Values estimated by a neural network (not simulated directly).

ML-r²SCAN run on La₂SiC (No. 11) finished: plasma frequency = 2.35 eV
ML-r²SCAN run on DyY₂Ga₅Cu₂ (No. 223) finished: plasma frequency = 3.59 eV
ML-r²SCAN run on ScCoZn₃ (No. 63) finished: plasma frequency = 2.97 eV
ML-r2SCAN+rVV10 run on NaIn₄Si₂SbTe₈ (No. 38) finished: plasma frequency = 1.59 eV
ML-r2SCAN+rVV10 run on GaCr3Te6 (P3m1) finished: plasma frequency = 0.84 eV
ML-r²SCAN run on Al₁₃Fe₃₅Ru₅Au (No. 38) finished: plasma frequency = 3.21 eV
ML-r²SCAN run on YCo2Ag3 (Imma) finished: plasma frequency = 3.84 eV
ML-r²SCAN run on Tb₃Sb₃As₄S₂ (No. 12) finished: plasma frequency = 3.67 eV